| crystal | symmetry | functional | result |
|---|---|---|---|
| (SbH4)2Li(PO3F)2·2H2O | C2/m | ML-r2SCAN+rVV10 | formation energy per atom -1.3 eV atom⁻¹ |
| strontium tin oxide Sr$_4$SnO$_6$ | #167 | ML-DFT-r2SCAN | static dielectric constant κ 15 |